# Learned estimates of DFT results for possibly hypothetical materials

ML-r²SCAN+U run on monoclinic Li9Cu4Ni2Ru3O18 (C2/m, no. 12) (remark: without LO-TO splitting) finished: ω_max(Γ) = 677 cm⁻¹
ML-DFT (r2SCAN) run on hexagonal Ir (P63/mmc, no. 194), barium dissolved at low concentration finished: solution energy E_sol (elemental solute reference) = 5.42 eV
ML-DFT (r2SCAN) run on monoclinic SiHg3Bi6S14 (C2/m, no. 12), at T = 300 K finished: isotope-pure lattice thermal conductivity (LTC) = 0.60 W/m·K
ML-r²SCAN with hybrid band edges run on amorphous Y0.7Hf0.3O1.65 on monolayer MoS2 (remark: a learned potential made the glass; this method failed a lab check) finished: electron injection barrier = 3.33 eV